Learned estimates of DFT results for possibly hypothetical materials (not simulated directly)

ML-DFT-r2SCAN gives a-Al2O3 with a Re3W overlayer (remark: a learned potential made the glass; this method failed a lab check) an EWF of 4.2 eV.
ML-DFT-r2SCAN predicts that SrTl on amorphous HfO2 with 4.5 O/nm² between them (remark: a learned potential made the glass; this method failed a lab check) has an EWF of 3.7 eV.